Machine-learning estimates, not calculations

With surrogate r2SCAN+rVV10, we obtain for tetragonal KInTe2(211) deposited on cubic KCl(100) a work of interfacial separation of 0.23 J/m².
With surrogate r2SCAN+rVV10, we obtain for I4/mmm In(001) on Fm-3m Mg2Si(110) (remark: this method failed a lab check: work of separation) a work of interfacial separation of 1.04 J/m².
With surrogate r2SCAN+rVV10, we obtain for Pm-3m PdCu3(100) on I4/mmm Rb2HgO2(001) (remark: this method failed a lab check: work of separation) a work of interfacial separation of 0.4 J/m².
With surrogate r2SCAN+rVV10, we obtain for I41/amd Mo2N(100) on P63mc ZnS(0001)B (remark: this method failed a lab check: work of separation) a work of interfacial separation of 1.31 J/m².
With surrogate r2SCAN+rVV10, we obtain for a film of Sn(100) on Sn-terminated CaSnO3(010) (remark: this method failed a lab check: a work of adhesion's change between two substrates) a work of separation (WoS) of 1.15 J/m².
Calculations on Fm-3m Au(100) on P4/mmm Sr2Nb5O9(001) with surrogate r2SCAN+rVV10 yield a work of interfacial separation of 1.72 J/m².
Calculations on I4/mmm NbPd3(001) on R-3 CaSnO3(10-14) with surrogate r2SCAN+rVV10 (remark: this method failed a lab check: work of separation) yield a work of interfacial separation of 2.7 J/m².
Calculations on hexagonal La(0001) deposited on γ′-Cu3Al(100) with surrogate r2SCAN+rVV10 yield a work of interfacial separation of 2.54 J/m².
Calculations on Fm-3m TaC(100) on Cmcm AgCuS(110) with surrogate r2SCAN+rVV10 (remark: this method failed a lab check: work of separation) yield a work of interfacial separation of 1.11 J/m².
With surrogate r2SCAN+rVV10, we obtain for P63/mmc Zr2InN(0001) on P4/mmm NbIr(110) a work of interfacial separation of 5.01 J/m².
Calculations on a film of CuZn(110) on Mo-terminated Mo2B(001) with surrogate r2SCAN+rVV10 (remark: this method has passed no lab check, and failed one on pairs that react) yield a work of separation (WoS) of 3.71 J/m².
Calculations on cubic CoSi2(111) deposited on fcc Pb(111) with surrogate r2SCAN+rVV10 yield a work of interfacial separation of 1.82 J/m².
Calculations on orthorhombic Co2Si(001) deposited on fcc Cu(110) with surrogate r2SCAN+rVV10 yield a work of interfacial separation of 3.41 J/m².
With surrogate r2SCAN+rVV10, we obtain for orthorhombic IrSi(011) deposited on CsCl-type YbIn(100) a work of interfacial separation of 2.63 J/m².
With surrogate r2SCAN+rVV10, we obtain for cubic ZrRu(110) deposited on trigonal SnSe2(0001) (remark: this method failed a lab check: work of separation) a work of interfacial separation of 2.81 J/m².
Calculations on L10 MnPt(001) deposited on hexagonal BeO(0001)A with surrogate r2SCAN+rVV10 (remark: this method failed a lab check: work of separation) yield a work of interfacial separation of 1.93 J/m².
Calculations on monoclinic Ba3P14(010) deposited on tetragonal BaTe2(112) with surrogate r2SCAN+rVV10 yield a work of interfacial separation of 0.66 J/m².
With surrogate r2SCAN+rVV10, we obtain for cubic Fe(100) deposited on rock-salt CdO(100) (remark: this method failed a lab check: work of separation) a work of interfacial separation of 1.72 J/m².
With surrogate r2SCAN+rVV10, we obtain for rhombohedral CaCN2(01-12) deposited on cubic InSb(110) a work of interfacial separation of 0.32 J/m².
Calculations on perovskite YScO3(001) deposited on cubic MnSe(100) with surrogate r2SCAN+rVV10 yield a work of interfacial separation of 1.16 J/m².
With surrogate r2SCAN+rVV10, we obtain for cubic YPt3(100) deposited on tetragonal FePt(101) a work of interfacial separation of 3.39 J/m².
With surrogate r2SCAN+rVV10, we obtain for cubic Ag3PO4(110) deposited on cubic ScNiBi(110) a work of interfacial separation of 1.98 J/m².
With surrogate r2SCAN+rVV10, we obtain for tetragonal Sr2Nb5O9(001) deposited on cubic GeTe(110) (remark: this method failed a lab check: work of separation) a work of interfacial separation of 1.07 J/m².
Calculations on orthorhombic Pd7Se4(110) deposited on hexagonal Mo2GaC(0001) with surrogate r2SCAN+rVV10 yield a work of interfacial separation of 3.79 J/m².